Surrogate-model predictions

With ML-predicted HSE06, we obtain for the Be_Al substitutional defect immediately neighbouring Se substituting for N in wurtzite AlN (P63mc) a binding energy with the Fermi level at the conduction band's bottom of 1.23 eV.
With ML-HSE06, we obtain for the Pd_Si-Cu_i pair in diamond cubic Si a complex binding energy, Pd_Si(-1) + Cu_i(0) → Pd_Si–Cu_i(-1) of 1.05 eV.
Calculations on an Al_Hf substitution paired with Lu at a Hf site in monoclinic HfO2 with ML-estimated HSE06 yield a charge-neutral pair binding energy of 1.52 eV.
Calculations on a nearest-neighbor pair of an extra, interstitial Ga atom and Li on the Ga site in wurtzite GaN with ML-HSE06 yield a binding energy with pair and constituents neutral of 7.82 eV.